Estimates only: a machine-learned model predicted what each named method would give, and no value below is a calculation or measurement. Some random noise has been added.

In the case of interstitial Pd at the interface between V$_{3}$Ir and Si(001) (remark: an idealized interface), the solute segregation energy (energy with the dopant at its preferred interface site less that with it in the semiconductor) from ML-r²SCAN is -2.4 eV.
For the Hf_i defect at the boundary between Ge(001) and a film of Ca$_{5}$Ge$_{3}$ (remark: an idealized interface), the ML-r²SCAN interfacial dopant segregation energy is about -1.70 eV.
For one In atom in place of a host Si atom at the buried interface of HfO$_{2}$-covered Si(001) (remark: an idealized interface; a learned potential made the glass), we find the ML-r²SCAN interfacial segregation energy (energy at the preferred interface site, taking the semiconductor interior as zero) to be 0.1 eV.
Note that the ML-r²SCAN segregation energy per dopant atom for the Mg_Ge substitutional defect where CoSi$_{2}$ meets Ge(111) (remark: an idealized interface) is -1.11 eV.
For the Al_i defect at the interface between Yb$_{3}$Si$_{5}$ and SiGe(001) (remark: an idealized interface), the ML-r²SCAN segregation energy (best interface site versus semiconductor bulk, negative values favour pile-up) is -3.0 eV.
The ML-r²SCAN prediction for the segregation energy (final minus initial energy as the dopant leaves the semiconductor interior for the best interface site) of Si occupying one Ge site at the plane of contact between W and Ge(111) (remark: an idealized interface) is about -0.4 eV.
Method: ML-r²SCAN; property: interfacial segregation energy; structure: the Mn_i defect at the junction of Pb (fcc) and SiGe(001) (remark: an idealized interface); value: -0.95 eV.
The ML-r²SCAN value of the minimum segregation energy (interface minus semiconductor interior, at the most favourable site) for ZrC (rock salt) on Si(110) with one Mn atom in an interstitial position at the interface (remark: an idealized interface) is -1.7 eV.
Here the segregation energy (energy change on moving the dopant from inside the semiconductor to its most stable interface site) for interstitial Hf at the interface between Si$_{0.7}$Ge$_{0.3}$O$_{2}$ and Si(001) (remark: an idealized interface; a learned potential made the glass) is given by ML-r²SCAN as -3.7 eV.
The ML-r²SCAN result for the segregation energy (final minus initial energy as the dopant leaves the semiconductor interior for the best interface site) of substitutional Bi at an interface site in the TaRh$_{3}$/Si(110) stack (remark: an idealized interface) is about -0.64 eV.
Modelling In occupying one Si site at the buried interface of Ti$_{3}$Rh$_{5}$ (relaxed from COD 1523696)-covered Si(110) (remark: an idealized interface) with ML-r²SCAN, one finds that the segregation energy (final minus initial energy as the dopant leaves the semiconductor interior for the best interface site) is -1.40 eV.
